Surrogate-model predictions

ML-predicted HSE06 predicts that the As_Ga-Ca_Ga pair in ZB GaAs has a binding energy for E_F pinned at mid-gap of 0.52 eV.
ML-estimated HSE06 gives a single S atom replacing O paired with a vacancy left by a missing Al atom at nearest-neighbour distance in alpha-Al2O3 (remark: shallow levels aren't counted) a position of the +1/-1 level above the VBM of 2.26 eV.
ML-estimated HSE06 gives the Al_Hf-O_i pair in monoclinic HfO2 (remark: shallow levels aren't counted) a ε(0/-1) above the valence band maximum of 1.48 eV.
ML-estimated HSE06 gives the +2 state of interstitially diffusing Cd in MgO (rock-salt) an activation energy for migration of 0.91 eV.
ML-estimated HSE06 gives interstitial Cl next to interstitial Li in wurtzite GaN (remark: shallow levels aren't counted) a transition level for +1/0 relative to the VBM of 2.06 eV.
surrogate HSE06 predicts that the V_As-N_i complex in In0.5Ga0.5As, with In and Ga in alternate (001) planes (the real alloy is mostly random) (remark: shallow levels aren't counted) has a transition level above valence band (+1/0) of 0.11 eV.
estimated HSE06 gives the Nb_Zr substitutional defect immediately neighbouring one Zn atom in place of a host Zr atom in monoclinic ZrO2 a binding energy associated with Nb_Zr(+1) + Zn_Zr(0) → Nb_Zr–Zn_Zr(+1) of 0.25 eV.
ML-HSE06 gives Be occupying one Hf site and one Si atom in place of a host Hf atom side by side in HfZrO4 (Pc) (an ordered alloy) (remark: shallow levels aren't counted) a (+1/0) level measured from the valence band maximum of 0.98 eV.
ML-predicted HSE06 gives a nearest-neighbor pair of interstitial Fe and a S_C substitution in C (Fd-3m) a binding energy (positive if they attract) (S_C(0) + Fe_i(0) → S_C–Fe_i(0)) of 2.54 eV.
ML-estimated HSE06 gives a complex of Zn on the Si site and an extra, interstitial F atom in 4H-SiC (P63mc) a binding energy of the complex formed via Zn_Si(0) + F_i(+1) → Zn_Si–F_i(+1) of 1.13 eV.
ML-r2SCAN predicts that the interstitial F atom in the +1 charge state in Si2N2O (orthorhombic) has a hopping barrier for long-range diffusion of 1.38 eV.
ML-HSE06 predicts that the C_B-Na_B complex in h-BN (P63/mmc) (remark: shallow levels aren't counted) has a +1/0 level relative to the VBM of 1.02 eV.
surrogate HSE06 predicts that the nearest-neighbour configuration of a single C atom replacing O and one P atom in place of a host Sn atom in rutile SnO2 (remark: shallow levels aren't counted) has an energy of the +3/0 transition below the conduction band bottom of 0.39 eV.
ML-HSE06 predicts that Na on the Si sublattice next to one Mg atom in place of a host Si atom in α-quartz SiO2 (P3221) has a binding energy of the -4 complex of -1.49 eV.
ML-predicted HSE06 gives Mg on the Al sublattice immediately neighbouring In occupying one Al site in wurtzite AlN (P63mc) a Fermi-level-dependent binding energy at mid-gap of -0.05 eV.
estimated r2SCAN gives interstitially diffusing F, q = +1 in ZnS (zinc-blende) a diffusion barrier of 1.31 eV.
surrogate HSE06 predicts that the Sb_Ge-H_i pair in zinc-blende SiGe (F-43m) (an ordered alloy) (remark: shallow levels aren't counted) has a +2/0 ionization level above the VBM of 0.01 eV.
ML-HSE06 predicts that interstitial H next to interstitial vanadium in germanium-I (remark: shallow levels aren't counted) has a (0/+) donor level above the valence band of 0.43 eV.
ML-HSE06 predicts that the nearest-neighbour configuration of a single Br atom replacing F and interstitial H in CaF2 (Fm-3m) (remark: shallow levels aren't counted) has a thermodynamic +2/+1 level above the valence band of 1.29 eV.
estimated HSE06 predicts that one O atom in an interstitial position directly beside an interstitial Be atom in bulk 2H-MoS2 (remark: shallow levels aren't counted) has a +1/0 level, VBM-referenced of 1.1 eV.
ML-estimated HSE06 predicts that Au on Si's site next to interstitial Cl in diamond cubic Si (Fd-3m) (remark: shallow levels aren't counted) has an energy of the 0/-1 transition below the conduction band bottom of 0.26 eV.
ML-predicted HSE06 predicts that the Mo_Y substitutional defect in the first coordination shell of a single H interstitial in cubic Y2O3 (Ia-3) has a binding energy (positive if they attract) (Mo_Y(+3) + H_i(+1) → Mo_Y–H_i(+4)) of -0.53 eV.
ML-estimated HSE06 predicts that Mg on Ga's site next to Te on O's site in crystalline InGaZnO4, with Ga and Zn ordered in rows (remark: shallow levels aren't counted) has a ε(+1/0) above the valence band maximum of 1.69 eV.
surrogate HSE06 gives diffusing Au interstitials with charge +3 in Ga2O3 (C2/m) (β-phase) a migration enthalpy of 1.14 eV.